amorphous silicon hafnium oxide (Si$_{0.82}$Hf$_{0.18}$O$_{2}$) | ML-r²SCAN+rVV10 (remark: a learned potential made the glass) | formation energy: -3.07 eV/atom
Sc$_{2}$Ge$_{3}$Al$_{5}$ (P4mm, tetragonal) | ML-r2SCAN | bulk modulus: 87 GPa
Ti$_{2}$Sb(031) slab (Pnma, orthorhombic) | ML-r2SCAN | work function: 4.01 eV
Ti6VGaN5 (P1) | ML-PBEsol | resistivity at 300 K: 69 μΩ cm
Y$_{2}$ZrO$_{2}$N$_{2}$(10-14) slab (R3m, rhombohedral) | ML-r2SCAN | surface energy: 1.26 J/m2
ordered W$_{0.5}$Mo$_{0.5}$SSe (P-1, triclinic) | ML-HSE06 | predicted band gap: 1.39 eV
Rh(001) deposited on VB(101) | ML-r²SCAN+rVV10 (remark: this method failed a lab check) | work of separation: 5.23 J/m²
Ba$_{2}$As$_{7}$Br (P2$_{1}$/m, monoclinic) | ML-r2SCAN | formation energy: -0.87 eV/atom
RhIn/AlGaN$_{2}$(0001) stack | ML-r2SCAN | interface energy: 1.75 J/m²
Sn$_{2}$AsPCl$_{2}$ (P3, trigonal), oxygen at the chlorine position (O$_{\mathrm{Cl}}$) | an ML model of the study of a defect (r²SCAN+rVV10, against HSE06's band edges, with one trapped carrier's self-interaction removed) (remark: further charges may be stable) | defect's formation energy in mid-gap, under the growth that favours it: 1.28 eV
CuI (copper(I) iodide) (P6$_{3}$mc, hexagonal), hydrogen in an interstitial position (H$_{\mathrm{i}}$) | an ML model of the study of a defect (r²SCAN+rVV10, against HSE06's band edges) (remark: further charges may be stable) | defect's formation energy in mid-gap, under the growth that favours it: 1.36 eV
C7H14ClNO6 (R3) | ML-HSE06 | predicted band gap: 6.69 eV
Mg2PN3 (Cmc21), (100) surface | ML-r²SCAN+rVV10 | ionization potential: 3.89 eV
amorphous Si-Al-O-N (cation ratio Si:Al = 80:20, N/(N+O) = 0.4) | ML-r²SCAN+rVV10 (remark: a learned potential made the glass) | Young's modulus: 150 GPa
Zr15Sc3Zn20Pd6 (R3m), (01-12) surface | ML-r2SCAN | adsorption energy of H by r2SCAN: -1.16 eV
Rb$_{3}$BiSe$_{2}$S$_{2}$O$_{15}$ (R32, rhombohedral) | ML-r2SCAN | formation energy: -1.42 eV/atom
Li$_{3}$H$_{3}$C$_{6}$N$_{4}$ (P2$_{1}$/c, monoclinic) | ML-r²SCAN+rVV10 | hole mass: 5.7 m_e
RuAl(110) on ZnAl2O4(001) (spinel structure) | ML-r²SCAN+rVV10 (remark: this method failed a lab check) | work of separation: 1.10 J/m²
V$_{3}$S(100) on ZrMo$_{2}$O$_{8}$(20-1) | ML-r²SCAN+rVV10 with HSE06 band edges (remark: this method failed a lab check) | electron barrier: 0.46 eV
bcc vanadium, dilute Ta dopant | ML-r2SCAN | heat of solution from its element: 0.11 eV
Au(111) deposited on ZrSi$_{2}$(001) | ML-r²SCAN+rVV10 (remark: this method failed a lab check) | work of separation: 2.51 J/m²
HfZr$_{2}$Se$_{4}$(001) slab (C2/m, monoclinic) | an ML model of the study of adsorption in HSE06+D4 (starting from r²SCAN's structures) | adsorption energy of S by HSE06+D4: -2.02 eV
La$_{9}$Sn$_{3}$Te$_{4}$(001) slab (C2/m, monoclinic) | ML-r2SCAN | work function: 2.71 eV
ordered RbBaSb$_{0.5}$P$_{0.5}$ (P-6m2, hexagonal) | ML-GW (G₀W₀@r²SCAN) | predicted band gap: 1.55 eV